* cesium rubidium potassium iodide CsRbK2I4 (P2/m): ML-r2SCAN+rVV10 (remark: without LO-TO splitting) highest Γ-point phonon frequency 125 cm-1
* Ba7MnGaSn7O24 (C2/m): ML-r2SCANh (remark: without LO-TO splitting) highest Γ-point phonon frequency 761 cm-1
* barium bismuth antimonide Ba6Bi3Sb (P2_1/c): ML-r2SCAN+rVV10 (remark: without LO-TO splitting) highest Γ-point phonon frequency 138 cm-1
* LaFe4Si (Cmmm): ML-DFT-r2SCAN (remark: without LO-TO splitting) highest Γ-point phonon frequency 337 cm-1
* Ba8ScTa2RhO16 (Cc): ML-r2SCAN+U (remark: without LO-TO splitting) highest Γ-point phonon frequency 762 cm-1
* CaCo3Si4O12 (R3): ML-r2SCAN+U (remark: without LO-TO splitting) highest Γ-point phonon frequency 1058 cm-1
* ZnC10B2H8Br2 (C2/m): ML-r2SCAN+rVV10 (remark: without LO-TO splitting) highest Γ-point phonon frequency 2948 cm-1
* K6ZnSeS3 (P6_3mc): ML-r2SCAN+rVV10 (remark: without LO-TO splitting) highest Γ-point phonon frequency 269 cm-1